A fitted model's guesses for real and hypothetical materials (not simulated directly).

| compound | theory | remark | density ρ [g/cm^3] |
|---|---|---|---|
| Mo52B33Co9Si6 metallic glass | ML-DFT (r2SCAN) | a learned potential made the glass | 8.5 |
| a-SiO2-Al2O3-B2O3 (molar ratio 93.6:4.8:1.6) | ML-r²SCAN+rVV10 | a learned potential made the glass | 2.2 |
| amorphous Mg37S63 | ML-r²SCAN+rVV10 | a learned potential made the glass | 2.6 |
| a-La0.32Hf0.31Zr0.22Ca0.15O0.81N0.59 | ML-r²SCAN+rVV10 | a learned potential made the glass | 6.6 |
| amorphous Zr71Al24Nb5 oxide | ML-r²SCAN+rVV10 | a learned potential made the glass | 5.0 |
| a-SiO2-TeO2-TiO2 (molar ratio 69:25:6) | ML-r²SCAN+rVV10 | a learned potential made the glass | 3.2 |
| amorphous W70Ta16Al14 | ML-DFT (r2SCAN) | a learned potential made the glass | 16.1 |
| a-Y2O3-P2O5 (molar ratio 61:39) | ML-r²SCAN+rVV10 | a learned potential made the glass | 4.3 |
| W78B13Ti9 metallic glass | ML-DFT (r2SCAN) | a learned potential made the glass | 16.3 |
| a-La2O3-HfO2-PbO (molar ratio 37.9:52.4:9.7) | ML-r²SCAN+rVV10 | a learned potential made the glass | 7.5 |
| a-Sb64S18As9Se9 | ML-r²SCAN+rVV10 | a learned potential made the glass | 5.5 |
| a-Se88Ta12 | ML-r²SCAN+rVV10 | a learned potential made the glass | 4.8 |
| a-Ge45Te32As14Se9 | ML-r²SCAN+rVV10 | a learned potential made the glass | 5.3 |
| a-Si0.64Sr0.3Zr0.06O0.46N0.82 | ML-r²SCAN+rVV10 | a learned potential made the glass | 3.6 |
| a-Se74In26 | ML-r²SCAN+rVV10 | a learned potential made the glass | 5.1 |
| a-Ge72Sb23P5 | ML-r²SCAN+rVV10 | a learned potential made the glass | 5.5 |
| a-Y2O3-Al2O3-HfO2 (molar ratio 26.7:26:47.3) | ML-r²SCAN+rVV10 | a learned potential made the glass | 6.1 |
| a-As53Se29Ag18 | ML-r²SCAN+rVV10 | a learned potential made the glass | 5.7 |
| a-Te58Se22Si15Ge5 | ML-r²SCAN+rVV10 | a learned potential made the glass | 4.7 |
| amorphous La67Nb33 oxide | ML-r²SCAN+rVV10 | a learned potential made the glass | 5.8 |
| a-ZnO-In2O3-SnO2 (29.9 mol% In2O3 and 7.8 mol% SnO2, balance ZnO) | ML-r²SCAN+rVV10 | a learned potential made the glass | 6.4 |
| amorphous Ca44Nb41Ta15 oxide | ML-r²SCAN+rVV10 | a learned potential made the glass | 4.7 |
| amorphous B72Ca17Mg11 oxide | ML-r²SCAN+rVV10 | a learned potential made the glass | 2.4 |
| a-Y2O3-HfO2-SrO (molar ratio 68.1:21.8:10.1) | ML-r²SCAN+rVV10 | a learned potential made the glass | 5.6 |
| a-S58Ta26B16 | ML-DFT (r2SCAN) | a learned potential made the glass | 6.1 |
| a-Si0.84Al0.16O0.26N1.11 | ML-r²SCAN+rVV10 | a learned potential made the glass | 3.0 |
| a-Te69Hf22Ba9 | ML-r²SCAN+rVV10 | a learned potential made the glass | 6.6 |
| a-Ti0.96Ca0.04O1.19N0.51 | ML-r²SCAN+rVV10 | a learned potential made the glass | 4.1 |
| amorphous S71Bi16Ni13 oxide | ML-r²SCAN+rVV10 | a learned potential made the glass | 3.9 |
| a-As44N27S21Sb8 | ML-r²SCAN+rVV10 | a learned potential made the glass | 4.1 |
| a-Si0.91Al0.09O0.21N1.17 | ML-r²SCAN+rVV10 | a learned potential made the glass | 3.0 |
| amorphous La66Si34 oxide | ML-r²SCAN+rVV10 | a learned potential made the glass | 5.3 |